Estimated by a model fitted to DFT

crystal, symmetry, case, method, remark, result
4H-SiC, P63mc, B on Si's site next to Zn on Si's site, ML-predicted HSE06 hybrid DFT, shallow levels aren't counted, transition level above valence band (-1/-2) 1 eV
α-Al2O3, -, In-Ti pair (In(Al)–Ti(Al)), estimated HSE06 hybrid DFT, shallow levels aren't counted, transition level above valence band (-1/-3) 7.97 eV